## crystalline Ti3WN4 on amorphous HfO2
ML-r2SCAN results
remark: a learned potential made the glass; this method failed a lab check
effective work function: 3.7 eV

## Nb₃Mn/a-Al₂O₃ interface, interfacial oxygen 4.5 nm⁻²
ML-r2SCAN results
remark: a learned potential made the glass; this method failed a lab check
effective work function: 4.2 eV